At the ML-r2SCAN meta-GGA level, LaNdAl5B2Os2 (#99) shows an E_form of -0.51 eV atom⁻¹. At the ML-r2SCAN meta-GGA level, Ti9Zn2O (#25) shows an E_form of -0.56 eV atom⁻¹. At the ML-r2SCAN+rVV10 level, AgPSe (#62) shows an E_form of -0.05 eV atom⁻¹. According to ML-r2SCAN+rVV10, CaCd14GeON15 (P4/mmm) has an E_form of 0.09 eV atom⁻¹.